Machine-learning estimates, not calculations

I4/mcm Pt3Ge(112) on Pm-3m TbMg(100) by ML-estimated r2SCAN+rVV10 → work of separation 4.1 J/m²
YGa₂ (101̄1)/Ta (110) by ML-estimated r2SCAN+rVV10 → work of separation 3.4 J/m²
CuZn(110) on MgF2(110) (rutile structure) by ML-estimated r2SCAN+rVV10 (remark: this method failed a lab check: a work of adhesion's change between two substrates) → work of separation 0.5 J/m²
TaNi₃ (001)/TaSb₂ (001) by ML-estimated r2SCAN+rVV10 → work of separation 4.1 J/m²
CuS₂ (110)/Nb₂GaC (0001) by ML-estimated r2SCAN+rVV10 → work of separation 4.7 J/m²
WSe₂ (0001)/Mg₄Nb₂O₉ (0001) by ML-estimated r2SCAN+rVV10 → work of separation 0.4 J/m²
Fm-3m PaN(100) on P63/mmc MgMoN2(0001) by ML-estimated r2SCAN+rVV10 (remark: this method failed a lab check: work of separation) → work of separation 1.4 J/m²
Pd₂₀Te₇ (112̄0)/Ta₅Si₃ (211) by ML-estimated r2SCAN+rVV10 → work of separation 3.8 J/m²